Rough figures, taken from calculations and perturbed at random

approximate HSE06 hybrid DFT gives the Al_{Si}-H_{i} associate in low quartz (silicon(IV) oxide) a (0/+1) charge transition level above the VBM of 0.06 eV.

approximate HSE06 hybrid DFT gives interstitial H next to interstitial H in rutile TiO2 (space group P42/mnm) (remark: sensitive to the host's soft mode) a (0/+2) charge transition level above the VBM of 2.84 eV.